Learned estimates of DFT results for known or invented materials (not first-principles results).

When the (001) facet of Sm3NpN4 (P2/c) is calculated with ML-r²SCAN, the γ_surf is 1.1 J/m^2. We ran ML-HSE06+D3 on SnSrSe3 (R3) and found that its estimated E_gap is 1.5 eV. When the CdSe0.0625Te0.9375–Zn0.0625Cd0.8125Mg0.125Te heterointerface, coherently strained to (001)-oriented CdTe is calculated with ML-HSE06 + spin-orbit coupling (remark: this method failed a lab check), the CBO (Zn0.0625Cd0.8125Mg0.125Te − CdSe0.0625Te0.9375) is 0.2 eV. When the (100) facet of CaSrCo2B2 (P4_2/mcm) is calculated with ML-r²SCAN, the γ_surf is 1.3 J/m^2. When Tb3NGa3 (C2/m) is calculated with ML-r²SCAN, the intrinsic resistivity at 300 K is 87 uOhm cm. When LuScAl (P4mm) is calculated with ML-r²SCAN, the estimated E_gap is 0.0 eV. When a-Si16As32Sb15Se37 (at.%) is calculated with ML-r2SCAN+rVV10 (remark: a learned potential made the glass), the E_form is -0.1 eV per atom. We ran ML-r²SCAN on Mg2PdAs2 (P4/mbm) and found that its Drude plasma frequency is 3.6 eV. We ran ML-HSE06 on Sr9Fe5WO21 (C2/m) and found that its estimated E_gap is 0.0 eV. We ran an ML model of a learned potential on a-Si21Sb7S72 (at.%) and found that its ρ_mass is 2.1 g/cc. We ran ML-r2SCANh on Ge3SnMg8 (P3) (remark: without LO-TO splitting) and found that its top zone-centre optical mode is 297 cm⁻¹. We ran ML-r2SCAN+rVV10 with HSE06 band edges on a film of face-centered cubic Al(100) on orthorhombic Na2PtO2(011), lattice match 4 (remark: this method failed a lab check) and found that its Schottky barrier height for electrons is 2.0 eV.